Properties predicted by machine learning for known or invented materials:

According to ML-r²SCAN+rVV10, Al4CO4 (110) on a RbTmS2 (10-14) substrate has an interface dipole of 1.0 eV.
According to ML-r²SCAN+rVV10, SiTe2 (0001) on a Cu3NbS4 (110) substrate has an interface dipole of -0.1 eV.
According to ML-r²SCAN+rVV10, MgS (100) on an Y2S3 (10-1) substrate has an interface dipole of -0.4 eV.
According to ML-r²SCAN+rVV10, Cu2SnS3 (010) on a Cu2ZnSnS4 (001) substrate, coincidence cell 3 has an interface dipole of 0.3 eV.
According to ML-r²SCAN+rVV10, MgBr2 (0001) on a CaCd2Sb2 (0001) substrate has an interface dipole of -0.5 eV.
At the ML-r²SCAN+rVV10 level, Al (111) on an InGaAs2 (001) [zincblende (100)] substrate shows an interface dipole of -0.3 eV.
At the ML-r²SCAN+rVV10 level, YSb (100) on a BaO2 (001) substrate shows an interface dipole of 0.9 eV.
At the ML-r²SCAN+rVV10 level, Zr (0001) on a NaInSe2 (01-12) substrate shows an interface dipole of 0.4 eV.
According to ML-r²SCAN+rVV10, VN (100) on a TlBiTe2 (10-14) substrate has an interface dipole of -0.3 eV.
According to ML-r²SCAN+rVV10, Au (111) on a Ga4GeO8 (20-1) substrate has an interface dipole of -0.3 eV.
At the ML-r²SCAN+rVV10 level, RuO2 (100) on a Sr3V2O8 (0001) substrate shows an interface dipole of 1.4 eV.
At the ML-r²SCAN+rVV10 level, PtGe (011) on a GaAs (111)B substrate shows an interface dipole of 0.0 eV.